Machine-learning estimates, not calculations

Formula & Method & Remark & Work of separation [J/m²] \\
\hline
Ti$_{2}$GaC(0001)/MnSe(100) interface & estimated r2SCAN+rVV10 & this method failed a lab check: work of separation & 2.72 \\
Zr(10$\bar{1}$1)/Cu$_{2}$CdSnTe$_{4}$(103) interface & estimated r2SCAN+rVV10 & this method failed a lab check: work of separation & 2.64 \\
SmRh(111)/BiI$_{3}$(0001) interface & estimated r2SCAN+rVV10 & this method failed a lab check: work of separation & 1.42 \\
CuTe(001)/Ir$_{3}$Ge$_{7}$(100) interface & estimated r2SCAN+rVV10 & - & 0.65 \\